Learned estimates of DFT results for materials that may not exist.

## B-type pentoxide-structured Ta2O5(100)–Au(111) interface
ML-r²SCAN+rVV10 results
remark: this method failed a lab check
work of separation: 0.58 J/m²

## monoclinic LiNaCsAs (space group P21/m, #11)
ML-r²SCAN results
estimated band gap: 0.93 eV